formula; space group; system; theory; surface energy γ [J/m²]
SrRh2Ge4 (20-21); #194; -; ML-r2SCAN; 0.94
CoNaYSnSe4 (102); #82; -; ML-r2SCAN+rVV10; 0.50
V4Ge2C (10-10); #189; -; ML-r2SCAN; 2.06
SrSnGe3; R-3m; (0001) surface; ML-r2SCAN+rVV10; 0.71
GaAsO4 (130); #63; -; ML-r2SCAN; 0.67
GdBi2AuO6 (10-1); #10; -; ML-r2SCAN; 0.53
Ag2ZnSiTe4 (102); #121; -; ML-r2SCAN+rVV10; 0.41
Mg4Ta6O19 (211); #197; -; ML-r2SCAN; 1.06
Hf2TaTiFe3Ni9 (10-14); #160; -; ML-PBEsol; 2.72
ZrTi6Bi6 (20-21); #191; -; ML-r2SCAN+rVV10; 1.10
RaAc11Sb4Te8 (001); #123; -; ML-r2SCAN+rVV10; 0.54
CoGa15Si8Te8 (001); #5; -; ML-r2SCAN+rVV10; 0.78
PrTa2Ge2C (001); #123; -; ML-PBEsol; 1.36
MnFe6Ga (11-20); #187; -; ML-r2SCAN; 2.02
CaSiN2; I-42d; (001) surface; ML-r2SCAN; 2.05
NdRh2Ge2 (112); #139; -; ML-r2SCAN; 1.36
Ba2N (11-23); #187; -; ML-r2SCAN; 0.25
Be5Te3S2 (22-3); #5; -; ML-r2SCAN+rVV10; 0.61
Ba3Fe4O9 (0001); #155; -; ML-r2SCAN; 0.99
Pd32Se31 (0001); #163; -; ML-r2SCAN+rVV10; 0.78
Ca4La4Co3Ir; P1; (100) surface; ML-r2SCAN; 0.60
LiHSc2O4 (01-13); #164; -; ML-r2SCAN; 0.90
AsC2N2F5 (131); #63; -; ML-r2SCAN+rVV10; 0.11
In2P2C3N3 (10-11); #166; -; ML-PBEsol; 0.22
Au6ZnSb (11-20); #187; -; ML-r2SCAN; 0.61
Ba2ScGaSe5 (010); #36; -; ML-r2SCAN; 0.44
Fr4Cs2U3I4Cl8F6; I4/mmm; (001) surface; ML-r2SCAN+rVV10; 0.15
Mg8Cd8Sn16P31N; P1; (102) surface; ML-r2SCAN; 0.75
Hf2ZrN (0001); #194; -; ML-r2SCAN; 2.01
La2ZrS5 (100); #62; -; ML-r2SCAN; 0.70
CoPd2Te4 (20-1); #12; -; ML-r2SCAN; 0.30
Ga3AlSe4 (110); #113; -; ML-r2SCAN; 0.48